| Formula | Symmetry | Method | Result |
|---|---|---|---|
| Ba2Th2Tl9Cd3Br27 | P2_1/c, No. 14 | ML-HSE06 hybrid DFT | index of refraction (n) 2.02 |
| LaAu2Zn3 | P6/mmm, No. 191 | ML-r2SCAN meta-GGA | reflectance at 550 nm 60.1 % |
| TaNiRhPd | Pmmm | ML-r2SCAN meta-GGA | bulk modulus 252 GPa |
| AlSi3C3N | Pm, No. 6 | ML-r²SCAN+SOC | energy separation of the spin-split conduction bands 0.0 meV |
| S3H7MnNO7 | C2/c, No. 15 | ML-r²SCAN+U+rVV10 | electron effective mass along the c axis 4.1 m₀ |
| Sb2TeSe5 | Fmm2, No. 42 | ML-r²SCAN+SOC | valence-band spin-splitting energy 63.18 meV |
| BaSm2Ge2Se3O14 | P-1, No. 2 | ML-r2SCAN meta-GGA | total infrared absorption intensity 12785 km/mol |
| CaAl2Cu6Pd4 | I4/mmm | ML-r2SCAN meta-GGA | resistivity–mean free path product along the worst axis 16.3 ×10⁻¹⁶ Ω m² |
| Rb4SiSe4 | P4_2/nmc, No. 137 | ML-r²SCAN+rVV10 shifted to the HSE06 gap | estimated E_onset − E_g 0.391 eV |
| NaLaCdF6 | P3 | ML-HSE06 hybrid DFT | reflectivity below the band gap 0.0469 |
| Er8Cu11S12 | Pmmm | ML-r2SCAN meta-GGA | plasmonic FOM (−Re ε/Im ε) at 633 nm 0.00 |
| MgIn2SiN4 | P2_1/c, No. 14 | ML-r2SCAN meta-GGA | electron–LO-phonon coupling constant α_e 0.58 |